Learned estimates of DFT results (not simulated directly).

Compound; Space group; Case; Functional; IP [eV]
monoclinic C5H5CdIN6O; P21/c; (1 0 0)-oriented surface, from the bulk band edges; ML-r2SCAN; 6.17
tetragonal VBa2Ge2F10; P4/nmm; (0 0 1)-oriented surface, from the bulk band edges; ML-HSE06; 4.53
rhombohedral Mg3AcSb3; R-3; (01-12)-oriented surface, from the bulk band edges; ML-r2SCAN+rVV10; 4.26
orthorhombic Cu2MgO3; Immm; (1 0 0)-oriented surface, from the bulk band edges; ML-r2SCAN+U; 4.89
orthorhombic TiSrSi2O7; Cmcm; (1 3 1)-oriented surface, from the bulk band edges; ML-r2SCAN; 7.64
tetragonal Ga2GeS; I-42d; (1 1 0)-oriented surface, from the bulk band edges; ML-HSE06; 5.38
monoclinic SrTeO4; P21/c; (1 0 0)-oriented surface, from the bulk band edges; ML-HSE06; 6.45
triclinic TiNa3P3O9N; P1; (-1 1 1)-oriented surface, from the bulk band edges; ML-HSE06; 5.42
rhombohedral AlLiO2; R-3m; (02-21)-oriented surface, from the bulk band edges; ML-r2SCAN; 6.50
monoclinic In2SeS2; Cm; (0 1 0)-oriented surface, from the bulk band edges; ML-r2SCAN+rVV10; 6.15
orthorhombic CoLa3O6; Cmc21; (0 1 0)-oriented surface, from the bulk band edges; ML-r2SCAN; 4.86
tetragonal Ga2HgS4; I-4; (1 0 0)-oriented surface, from the bulk band edges; ML-r2SCAN; 7.17
triclinic BaVF7; P-1; (0 2 -1)-oriented surface, from the bulk band edges; ML-r2SCAN; 9.49
monoclinic W3TaNaO12; C2/c; (1 1 0)-oriented surface, from the bulk band edges; ML-HSE06; 9.81
orthorhombic ZnSiAsP; I212121; (0 0 1)-oriented surface, from the bulk band edges; ML-HSE06; 5.84
rhombohedral LuZn2SbO6; R-3; (11-20)-oriented surface, from the bulk band edges; ML-r2SCAN; 7.27